Machine-learning estimates, not calculations

We ran ML-predicted HSE06 on an extra Li atom between lattice sites in the first coordination shell of As occupying one O site in α-quartz SiO2 and found that its complex binding energy for total charge +2 is -0.78 eV.

We ran ML-HSE06 on the Ca_Al-N_i pair in w-AlN and found that its binding energy at E_F = mid-gap is 0.43 eV.

When substitutional Al on the Si site next to Zn at a site normally held by Si in silicon is calculated with ML-predicted HSE06, the E_B (neutral) is 1.17 eV.

When tin replacing a hafnium atom beside a Sc_Hf substitution in polar orthorhombic HfO2 is calculated with ML-predicted HSE06, the reaction energy gain for Sc_Hf(0) + Sn_Hf(0) → Sc_Hf–Sn_Hf(0) is 0.08 eV.

When the Pt_C substitutional defect next to one Ni atom in an interstitial position in 4H-SiC is calculated with estimated HSE06 (remark: shallow levels aren't counted), the energy of the 0/-1 transition above the valence band top is 2.26 eV.

When scandium replacing an aluminum atom beside iron replacing an aluminum atom in α-Al2O3 is calculated with ML-HSE06 (remark: shallow levels aren't counted), the transition level above valence band (+2/+1) is 0.48 eV.

When Lu on the In site next to a Co atom at an interstitial site in bixbyite In2O3 (space group Ia-3) is calculated with surrogate HSE06 (remark: shallow levels aren't counted), the E(+3/+2) − E_VBM is 0.72 eV.

We ran surrogate HSE06 on a single Sn atom replacing Ga with a single Re atom replacing Ga as its nearest neighbour in β-Ga2O3 and found that its charge-neutral pair binding energy is -0.01 eV.

We ran ML-predicted HSE06 on a complex of a vacant C site and B occupying one C site at nearest-neighbour separation in C (space group Fd-3m) (remark: shallow levels aren't counted) and found that its ε(0/-1) above the valence band maximum is 1.56 eV.

When a Mg_Ti substitution paired with a Zr_Sr substitution in tetragonal SrTiO3 (space group I4/mcm) is calculated with surrogate HSE06, the Fermi-level-dependent binding energy at the conduction band's bottom is 0.12 eV.

When Be on the Zr site paired with N replacing an O atom in monoclinic ZrO2 is calculated with surrogate HSE06 (remark: shallow levels aren't counted), the transition level above valence band (+3/+2) is 1.57 eV.

We ran surrogate HSE06 on Be substituting for Ga next to S on the O sublattice in InGaZnO4 (space group P2/m) (an ordered alloy) and found that its complex binding energy for total charge +1 is 1.67 eV.